Predictions of a model fitted to DFT for possibly hypothetical materials.

Crystal  Symmetry  Case  Method  Result
Sr3P2O2S6  P-3m1  -  ML-HSE06  predicted bandgap energy 2.92 eV
Al₅Cr₆Fe₃Cu₃Ag₂  R3̄m, no. 166  -  ML-r2SCAN  ħω_p 2.20 eV
gadolinium gold oxide (GdAu₃O₆)  I4₁/a, no. 88  temperature: 300  ML-r2SCAN  lattice contribution to the thermal conductivity at 300 K (directional average, single isotope per element, r2SCAN + BTE) 12.4 W/m·K
HfTi3Nb4Ir2  R-3m  -  ML-r2SCAN  formation energy -0.44 eV per atom
Ta₂B/diamond(100)  -  -  ML-r2SCAN  specific interfacial energy 4.01 J m-2
ruthenium silicide (Ru₄Si₃)  Pnma, no. 62  -  ML-r2SCAN  predicted bandgap energy 0.00 eV
lanthanum vanadium boride (LaVB₄)  Pbam, no. 55  (041) face  ML-r2SCAN  E_vac − E_F 3.33 eV
Sb  R3̄m, no. 166  dilute Ga solute  ML-r2SCAN+rVV10  ΔH_sol (elemental solute reference) 0.24 eV